Estimated by a model fitted to DFT

{"formula": "TiSe₂(0001) (P-3m1) on top of K₂Se(111) (Fm-3m)", "xc": "estimated r2SCAN+rVV10", "remark": "this method failed a lab check: work of separation", "work of separation [J/m²]": 0.31}
{"formula": "Mo(100) (Im-3m) on top of Cr₃C(010) (Pnma)", "xc": "estimated r2SCAN+rVV10", "work of separation [J/m²]": 5.95}
{"formula": "CoAl(100) (Pm-3m) on top of PdSi(011) (Pnma)", "xc": "estimated r2SCAN+rVV10", "work of separation [J/m²]": 4.57}
{"formula": "C(100) (Fd-3m) on top of Ba₂MgWO₆(100) (Fm-3m)", "xc": "estimated r2SCAN+rVV10", "work of separation [J/m²]": 2.48}
{"formula": "TiAlN₂(001) (P4/mmm) [rock salt (100)] on top of MgRh₂O₄(100) (Fd-3m)", "xc": "estimated r2SCAN+rVV10", "remark": "this method failed a lab check: work of separation", "work of separation [J/m²]": 3.99}
{"formula": "YbHg(100) (Pm-3m) on top of HfSi(110) (Pnma)", "xc": "estimated r2SCAN+rVV10", "work of separation [J/m²]": 1.93}
{"formula": "C(0001) (P6₃/mmc) on top of BaMg₂As₂(0001) (P-3m1)", "xc": "estimated r2SCAN+rVV10", "remark": "this method failed a lab check: work of separation", "work of separation [J/m²]": 0.34}
{"formula": "TiC(100) (Fm-3m) on top of LiGa(111) (Fd-3m)", "xc": "estimated r2SCAN+rVV10", "work of separation [J/m²]": 1.6}